Machine-learning estimates for real and hypothetical materials (not calculations)

We ran ML-r2SCAN and r2SCAN+rVV10 on AuF in Aea2 and found that its high-frequency dielectric constant is 6.15. We ran ML-r²SCAN on a neutral Cu vacancy (VCu) in CuPt in No. 123 (Cu-rich) and found that its formation energy E_f is 1.17 eV.